Estimates, from a fitted model

For each compound: ML-estimated E_g [eV]; ML-estimated modulus of rigidity [GPa]
LiSr₄GaN₁₆ | 4.0 21.7
Ba₄Al₄GeSe₁₂ | 2.5 17.2
Rb₂Mo₃Se₂.₉₇S₀.₀₃O₁₆ | 3.1 20.2
Zn0.52Cu0.48Cr2O4 | 2.3 72
Cu₂NiSi₂O₇ | 3.0 56
TmTlTe₂ | 1.0 20.2
AgBi₀.₉₅Sb₀.₀₅Se₂ | 0.44 18.9
AgRbSe₃Sn | 1.6 10.2